Surrogate-model predictions

P4/mmm titanium aluminide (001) on P63/mmc YCuO2 (11-22) by ML-estimated r²SCAN+rVV10 (remark: this method failed a lab check: work of separation) -> work of separation W_sep 2.8 J/m²
Pm-3m cobalt aluminide (111) on P63mc lead iodide (0001) by ML-estimated r²SCAN+rVV10 (remark: this method failed a lab check: work of separation) -> work of separation W_sep 1.1 J/m²
Fd-3m silicon (100) on I-42d magnesium germanium arsenide (001) by ML-estimated r²SCAN+rVV10 -> work of separation W_sep 1.6 J/m²
P63/mmc lanthanum (0001) on Pm-3m TiIr3 (111) by ML-estimated r²SCAN+rVV10 -> work of separation W_sep 3.7 J/m²
P-3m1 Hf2N2S (0001) on P-3m1 MgO2H2 (0001) by ML-estimated r²SCAN+rVV10 -> work of separation W_sep 0.5 J/m²
Im-3m Ra(100) on Pnma GeSe(001) by ML-estimated r²SCAN+rVV10 (remark: this method failed a lab check: work of separation) -> work of separation W_sep 1.5 J/m²
Fm-3m Au(111) on R-3 La4Ti3O12(0001) by ML-estimated r²SCAN+rVV10 (remark: this method failed a lab check: work of separation) -> work of separation W_sep 0.7 J/m²
Fm-3m gold (100) on P42/mnm dititanium nitride (111) by ML-estimated r²SCAN+rVV10 -> work of separation W_sep 3.8 J/m²
P-4m2 Ga2AsP(100) [zincblende (110)] on P4/nmm LaCuOS(001) by ML-estimated r²SCAN+rVV10 -> work of separation W_sep 1 J/m²
P63/mmc osmium (10-10) on Im-3m tantalum (110) by ML-estimated r²SCAN+rVV10 -> work of separation W_sep 6.6 J/m²
Fm-3m SnTe(110) on Fm-3m NaCl(110) by ML-estimated r²SCAN+rVV10 -> work of separation W_sep 0.3 J/m²
P4/mmm NbIr (100) on R-3 CaSnF6 (11-20) by ML-estimated r²SCAN+rVV10 (remark: this method failed a lab check: work of separation) -> work of separation W_sep 2.7 J/m²
CuAu(101) on YPO4(100) (zircon structure) by ML-estimated r²SCAN+rVV10 (remark: this method failed a lab check: a work of adhesion's change between two substrates) -> work of separation W_sep 0.7 J/m²
P-3m1 Ta2C(01-11) on I-42d CuInTe2(103) by ML-estimated r²SCAN+rVV10 (remark: this method failed a lab check: work of separation) -> work of separation W_sep 2.1 J/m²
P63/mcm Sc5Si3 (0001) on Pm-3m MgAu (111) by ML-estimated r²SCAN+rVV10 -> work of separation W_sep 3 J/m²
cerium (001) in contact with TiSi-ended pentatitanium trisilicide (10−11) by ML-estimated r²SCAN+rVV10 (remark: this method has passed no lab check, and failed one on pairs that react) -> work of separation W_sep 2.9 J/m²
Fd-3m HfMo2 (110) on Fm-3m platinum (111) by ML-estimated r²SCAN+rVV10 -> work of separation W_sep 5.9 J/m²
P-3m1 titanium diselenide (0001) on Pnma iridium monosilicide (101) by ML-estimated r²SCAN+rVV10 -> work of separation W_sep 0.8 J/m²
P6/mmm NbAu2 (10-10) on Im-3m cesium (100) by ML-estimated r²SCAN+rVV10 -> work of separation W_sep 1.4 J/m²
I-43m Pd16S7(110) on Fm-3m DyH2(110) by ML-estimated r²SCAN+rVV10 -> work of separation W_sep 2.7 J/m²
Fm-3m lanthanum antimonide (100) on Fm-3m gold (111) by ML-estimated r²SCAN+rVV10 -> work of separation W_sep 1.6 J/m²
P6/mmm niobium diboride (10-11) on Pm-3m Ba3SnO (110) by ML-estimated r²SCAN+rVV10 -> work of separation W_sep 1.1 J/m²
P41212 Ti5Si4 (001) on P4/mmm NbRu (101) by ML-estimated r²SCAN+rVV10 -> work of separation W_sep 4.3 J/m²
Fm-3m copper (111) on Fd-3m LaNi2 (110) by ML-estimated r²SCAN+rVV10 -> work of separation W_sep 3 J/m²